Surrogate-model predictions for known or invented materials (not calculations):

We ran ML-r²SCAN on AuBi2Ga4 (space group #12) and found that its imaginary dielectric function ε2 (interband only) at 1.5 eV is 39.9.
When Sc5TiAl6 (space group Immm) is calculated with ML-r²SCAN, the imaginary dielectric function ε2 (interband only) at 1.5 eV is 32.3.